Surrogate-model predictions

With surrogate r2SCAN+rVV10, we obtain for Cmcm Zr3AlN(021) on Pm-3m PdCu3(110) a work of interfacial separation of 4.05 J m⁻².